Within ML-r2SCAN+D3, As35Sb65 glass (remark: a learned potential made the glass) is found to have a formation energy per atom (ΔEf) of 0.0 eV/atom.
Within ML-DFT-r2SCAN, 45.1Bi2O3-31.9Nb2O5-23SiO2 glass (mol%) (remark: a learned potential made the glass) is found to have a static dielectric constant ε0 of 24.
The (100) face of monoclinic MnZn4 (#12) was studied in ML-DFT-r2SCAN, where its WF equals 4.2 eV.
Ba(110) deposited on PtCoO2(11−20) was studied in ML-r2SCAN+rVV10 (remark: this method failed a lab check), where its ideal work of separation equals 2.9 J/m².
monoclinic Mn2SnF8 (#12) was studied in ML-r2SCAN+U and HSE06, where its static dielectric constant κ equals 7.
The (013) face of orthorhombic Pd6Cu5P (#71) was studied in ML-DFT-r2SCAN, where its specific surface energy equals 1.6 J/m².
rhombohedral Ba4RuO6 (#167) was studied in ML-DFT-r2SCAN, where its αV/3 at 300 K equals 12 ppm/°C.
Within ML-HSE06 + SOC, the GaSb0.875As0.125/Al0.4375Ga0.5625As0.125Sb0.875 interface on In0.5625Al0.4375As(001) (remark: this method failed a lab check) is found to have a band offset VBM(first layer) − VBM(second layer) of 0.2 eV.
monoclinic BiIn3Se6 (#11) was studied in ML-r2SCAN and r2SCAN+rVV10, where its static dielectric constant κ equals 42.
trigonal ordered Ba0.875Sr0.125Cr2O4 (#163) was studied in ML-DFT-r2SCAN, where its heat of formation equals -2.6 eV/atom.
Within ML-DFT-r2SCAN, a film of Mo3La on ZrO2 (remark: a learned potential made the glass) is found to have a work of separation with slabs frozen at the interface geometry of 3.0 J/m².
Fe(110) deposited on YAlO3(010) was studied in ML-r2SCAN+rVV10 (remark: this method failed a lab check), where its ideal work of separation equals 2.5 J/m².